Values estimated by a neural network for known or invented materials

| compound | symmetry | method | predicted bandgap energy [eV] |
|---|---|---|---|
| Mg5Cd2NiO8 | P4/mmm | ML-r²SCAN+U | 1.84 |